ML estimates for possibly hypothetical materials (not first-principles results):

[ML-r²SCAN+rVV10 shifted to the HSE06 gap] triclinic C4H14SrN2O7 (P-1): refractive index extrapolated to infinite wavelength = 1.553
[ML-r²SCANh, of the electrons alone, at long wavelengths] monoclinic K1 Nb1 Te5 (P21/c): refractive index n = 3.25
[ML-r²SCAN] hexagonal Ho5 P12 Rh19 (P-62m): atomic volume = 14.9 Å³ per atom
[ML-HSE] orthorhombic Cd1 O6 Sr1 Ti2 (Amm2): theoretical density = 5.38 g/cm³
[ML-r²SCAN] hexagonal K1 S9 V3 Zn1 (P-6c2): maximum longitudinal piezoelectric voltage coefficient = 91 mV m/N
[ML-r²SCAN with HSE06's shift] amorphous La81Co19 oxide (remark: a learned potential made the glass; this method failed a lab check): RI at 633 nm = 2.098
[ML-r²SCAN] KYO2 (R-3m): E = 139 GPa
[ML-r²SCAN] YMgRh (Imma): fraction of incident sunlight absorbed by an opaque specimen = 40.9 %
[ML-r²SCAN+U and HSE06] monoclinic Ca2 Mo1 O6 Ta1 (P21/m): intensity of the strongest infrared line = 1588 km/mol
[ML-r²SCAN] monoclinic Al2 Au2 Mn1 Pt2 Ti1 (C2): spin polarization at the Fermi level = -5 %
[ML-r²SCAN] cubic Nb1 Ru2 Sc1 (F-43m): LSPR quality factor −ε′/ε″ (λ = 633 nm) = 0.00
[ML-r²SCAN+U shifted to the HSE06 gap] trigonal O6 Pt1 Sb1 Sc1 (P-31c): limiting efficiency of a 0.5-micrometre-thick solar cell based on the direct absorption spectrum = 0.1 %
[ML-r²SCAN+U] rhombohedral F1 Fe3 La7 O13 (R3c): estimated smallest direct gap = 2.30 eV
[ML-r²SCAN] triclinic copper(II) hexafluorotitanate (CuTiF6) (P-1): F_vib(298 K) = 19 meV atom⁻¹
[ML-r²SCAN] LaIrSn2 (Cmcm): single-crystal elastic constant C12 = 63 GPa
[ML-r²SCAN+rVV10] monoclinic K2 Te3 Ti1 (P21/c): Debye temperature = 137 K
[ML-r²SCAN+SOC] triclinic CuC4NH3I (P-1): r2SCAN+SOC band gap = 0.80 eV
[ML-r²SCAN] Pd2Cs2Fe (I4/mmm): single-crystal elastic constant C11 = 40 GPa
[ML-r²SCAN] tetragonal Mn1 Zn4 Zr5 (P4/mmm): imaginary part of the dielectric constant due to interband transitions at 1.25 eV = 27.0
[ML-r²SCAN] monoclinic N1 S2 Se1 Y4 (P2/m): cohesive energy Ec = 5.80 eV/atom
[ML-r²SCAN with HSE06 band edges] cubic Al1 As4 In3 (P-43m), interstitial H atom (H_i), in the growth that favours it most (remark: further charges may be stable): defect formation energy of the 0 charge state for EF at the valence band edge = 2.23 eV
[ML-r²SCAN+U] monoclinic Ba1 Ni1 O8 P2 (C2/m): energy of the next same-spin conduction band above the lowest conduction band = 0.18 eV
[ML-HSE] monoclinic Ge1 Ni1 O6 Y2 (P21/c): maximum magnetic moment on an individual atom = 1.71 μB
[ML-r²SCAN] Zn2InTaN4 (Pmn21): maximum longitudinal piezoelectric voltage coefficient = 39 mV m/N